Estimates, from a fitted model

Ca<sub>2</sub>SO<sub>5</sub>'s room-temperature ML-estimated band-gap energy is 7.92 electronvolts.
Na2Ni(TeO3)2, ML-estimated elastic constant C12: 34 GPa (RT)
In addition, the ML-estimated lattice thermal conductivity of ZnAgP (zinc silver phosphide) is 2.17 W m⁻¹ K⁻¹.
Short answer: ML-estimated mean atomic volume of K<sub>2</sub>SrCr<sub>2</sub>O<sub>8</sub> (potassium strontium chromium oxide) is 16.87 Å³.